Surrogate-model predictions

monoclinic HfO2 in P21/c, Nb on Hf's site next to interstitial Cu / ML-hybrid DFT (HSE06) (remark: shallow levels aren't counted) / donor level (0/+1) above E_v: 4.09 eV